Output of a DFT surrogate:

[ML-DFT-r2SCAN] Co62B20P18 amorphous alloy (at.%) (remark: a learned potential made the glass): mass density (ρ) = 7.5 g/cm³
[ML-r2SCAN+U] Cr4Hg3O24P6 [No. 2] (remark: without LO-TO splitting): highest-frequency Γ mode without LO–TO splitting = 1226 1/cm
[ML-r2SCAN+U] CuDy2O14Se2Te2 [No. 2] (remark: 4f levels left out): estimated band gap = 2.6 eV
[ML-DFT-r2SCAN] largely disordered Rh3Y on amorphous HfO2 (remark: a learned potential made the glass; this method failed a lab check): effective metal work function = 4.1 eV
[ML-DFT-HSE06] magnesium zinc mercury chloride Mg2ZnHg3Cl12 [No. 23]: estimated band gap = 3.9 eV
[an ML model of a dielectric-dependent hybrid with spin–orbit coupling] β-AlGaO3–β-In0.5Ga1.5O3 heterointerface, strained to β-Al0.5In0.25Ga1.25O3 (001) (remark: this method failed a lab check): barrier height for holes going from β-AlGaO3 to β-In0.5Ga1.5O3 = -0.2 eV
[ML-r2SCAN+rVV10] Pb (001)–V-terminated SrVO3 (001) interface (remark: this method failed a lab check): ideal work of separation (W_sep) = 0.6 J m-2
[ML-DFT-r2SCAN] NaErTi2O6 [Pmn21], (011) surface (remark: 4f levels left out): IP = 6.4 eV
[ML-r2SCAN+rVV10] trigonal SrSb2O6 (10-11) covered by tetragonal TlInSe2 (100) (remark: this method failed a lab check): separation work = 0.6 J m-2
[ML-r2SCAN+rVV10] C2MgO6Tl2 [No. 148]: effective mass of a hole (m*h) = 2.6 m_e
[ML-r2SCAN+rVV10] TlSrOF3 [Pmn21]: heat of formation = -2.8 eV/atom
[ML-DFT-r2SCAN] calcium zinc molybdenum oxide Ca2ZnMoO6 [No. 14]: estimated band gap = 2.6 eV